# Learned estimates of DFT results for known or invented materials (not first-principles results)

Hf2Cu4PdSc (P4/mmm) / ML-r2SCAN / E_f -0.30 eV/atom
InSc₂Co₉ (R3̄m, #166) / ML-r2SCAN / E_f -0.11 eV/atom
PaTaO5 (Pbcm) / ML-HSE06 / E_f -3.34 eV/atom
Ca₃Zn₂Ga₉ (Immm, #71) / ML-r2SCAN / E_f -0.38 eV/atom